Surrogate-model predictions

Within surrogate HSE06, Be at the Si position next to B at the Si position in beta-Si3N4 (P6_3/m) is found to have an association energy (positive means attraction) for (B_Si-Be_Si)′′′ formed from B_Si′ + Be_Si′′ of -1.24 eV. Within surrogate HSE06, a vacancy of N next to interstitial C in wurtzite AlN (P63mc) (remark: shallow levels aren't counted) is found to have a trap level E_t − E_v (−2/−1) of 5.24 eV. Ag on Hf's site next to interstitial Mn in monoclinic HfO2 (P21/c) was studied in ML-predicted HSE06 (remark: shallow levels aren't counted), where its trap depth E_c − E_t (−3/−2) equals 1.33 eV. Interstitial Fe next to interstitial Na in wurtzite GaN (P63mc) was studied in ML-predicted HSE06, where its association energy (positive means attraction) for (Fe_i-Na_i)•• formed from Fe_i• + Na_i• equals -0.29 eV. N on O's site next to P on Zr's site in monoclinic ZrO2 (P21/c) was studied in ML-HSE06, where its association energy (positive means attraction) for (N_O-P_Zr)••••• formed from N_O•••• + P_Zr• equals 1.18 eV. Within estimated HSE06, Nb at the In position next to Cl at the P position in InP (remark: shallow levels aren't counted) is found to have a trap depth E_c − E_t (0/+1) of 0.21 eV. Re at the Zn position next to Be at the Zn position in ZnTe was studied in surrogate HSE06 (remark: shallow levels aren't counted), where its trap level E_t − E_v (−1/0) equals 1.82 eV. Zr at the Ti position next to Sn at the Ti position in anatase TiO2 was studied in ML-HSE06, where its association energy (positive means attraction) for Fermi level at the host's own trapped hole's level equals -0.06 eV.